Predictions of a model fitted to DFT for materials that may not exist (not simulated directly)

Within ML-r²SCAN, NbRu3 (space group Pm-3m) is found to have a room-temperature resistivity of 13.0 micro-ohm cm.
monoclinic Ge4Ni3Rh (space group #6) was studied in ML-r²SCAN, where its room-temperature resistivity equals 23.2 micro-ohm cm.
Within ML-r²SCAN, Zr4Mo3WC6 (space group Pmn21) is found to have a room-temperature resistivity of 61 micro-ohm cm.
Within ML-r²SCAN, tetragonal Ba2PbZn2 (space group #127) is found to have a room-temperature resistivity of 84 micro-ohm cm.
Within ML-PBEsol+SOC, monoclinic Rh8Sn8Sr3Y3 (space group #3) is found to have a room-temperature resistivity of 69 micro-ohm cm.
Within ML-PBEsol+SOC, orthorhombic MoV3 (space group #71) is found to have a room-temperature resistivity of 21.8 micro-ohm cm.
Within ML-r²SCAN, tetragonal Ag10Ba3CuSi2 (space group #139) is found to have a room-temperature resistivity of 32.8 micro-ohm cm.
hexagonal B8Ge3Sc (space group #191) was studied in ML-r²SCAN, where its room-temperature resistivity equals 8.9 micro-ohm cm.
monoclinic GaS3Sc4 (space group #12) was studied in ML-r²SCAN, where its room-temperature resistivity equals 31.0 micro-ohm cm.
Within ML-r²SCAN, orthorhombic AsMg2 (space group #36) is found to have a room-temperature resistivity of 65 micro-ohm cm.
monoclinic NbSe2Zr2 (space group #8) was studied in ML-PBEsol+SOC, where its room-temperature resistivity equals 56 micro-ohm cm.
Within ML-r²SCAN, Fe4Co (space group Cmmm) is found to have a room-temperature resistivity of 5.5 micro-ohm cm.
orthorhombic Fe5HoP3 (space group #62) was studied in ML-r²SCAN, where its room-temperature resistivity equals 111 micro-ohm cm.
cubic NPa4Pd2 (space group #227) was studied in ML-r²SCAN, where its room-temperature resistivity equals 135 micro-ohm cm.
Within ML-r²SCAN, hexagonal Hf2Se3 (space group #194) is found to have a room-temperature resistivity of 100 micro-ohm cm.
orthorhombic GeRhZr (space group #62) was studied in ML-r²SCAN, where its room-temperature resistivity equals 81 micro-ohm cm.
Within ML-r²SCAN, tetragonal HgPm4Se3 (space group #139) is found to have a room-temperature resistivity of 39.2 micro-ohm cm.
ThCoGa (space group P-62m) was studied in ML-r²SCAN, where its room-temperature resistivity equals 53 micro-ohm cm.
cubic As2S11Sc4Y12 (space group #200) was studied in ML-r²SCAN, where its room-temperature resistivity equals 65 micro-ohm cm.
La5SnMoOs (space group P-31m) was studied in ML-r²SCAN, where its room-temperature resistivity equals 137 micro-ohm cm.
rhombohedral CGaLa2 (space group #166) was studied in ML-r²SCAN, where its room-temperature resistivity equals 139 micro-ohm cm.
La3TaSn6Pd2 (space group P3m1) was studied in ML-PBEsol+SOC, where its room-temperature resistivity equals 82 micro-ohm cm.
Mg2ZrN2 (space group P-31m) was studied in ML-GGA-PBEsol, where its room-temperature resistivity equals 15.7 micro-ohm cm.
Ti3PS3 (space group I4132) was studied in ML-r²SCAN, where its room-temperature resistivity equals 84 micro-ohm cm.
tetragonal Si2TaY2 (space group #127) was studied in ML-r²SCAN, where its room-temperature resistivity equals 75 micro-ohm cm.
Within ML-GGA-PBEsol, orthorhombic Ir2O (space group #62) is found to have a room-temperature resistivity of 23.2 micro-ohm cm.
rhombohedral LaN2Ti2 (space group #166) was studied in ML-r²SCAN, where its room-temperature resistivity equals 44.7 micro-ohm cm.
Within ML-r²SCAN, monoclinic Al2Au2Ba (space group #15) is found to have a room-temperature resistivity of 53 micro-ohm cm.
Within ML-GGA-PBEsol, tetragonal AlAu2Ca5CuV2 (space group #99) is found to have a room-temperature resistivity of 56 micro-ohm cm.
Within ML-GGA-PBEsol, Sn4As3 (space group R-3m) is found to have a room-temperature resistivity of 19.6 micro-ohm cm.
Within ML-r²SCAN, orthorhombic Ag3AlSi2Sr2Y (space group #63) is found to have a room-temperature resistivity of 45.6 micro-ohm cm.
rhombohedral Bi2In7Sb2Sc4 (space group #166) was studied in ML-r²SCAN, where its room-temperature resistivity equals 43.6 micro-ohm cm.